Estimates, from a fitted model

ML-estimated fundamental band gap [eV]:
Cs0.1Rb0.9Br, 6.9
Nd0.9Sm0.1ZnPO, 1.9
BiIF8, 4.1
ZnSr2As2 (Cmc2_1), 1.3
KSbP1.9As0.1O8, 4.4
BiSeI0.9Cl0.1, 1.3
Ba0.62Sr0.38Si2, 1.2
SnS1.82Se0.18, 1.9
MgAs2, 1.6
Rh2BaO4 (Fd-3m), 1.7
Pt2Ag3Al3Cl2O7, 2.3
SrSi0.15HgGe0.85Se4, 2.4
Na2.7K0.3AlS3, 3.8
V2S2O3, 1.0
SrLi2CdGeSe5, 2.3
YRb2NaI6, 3.7
P0.4Cl1.6, 4.0
In1.8Cu0.2Se2.65, 1.3
In8Na2Se13, 2.0
LiPrSiO4, 6.7
Yb2S2.9Se0.1, 2.2
SrCrCuO, 0.8
Sr2H3Cl (P-3m1), 3.2
Ce2RbBr7, 3.5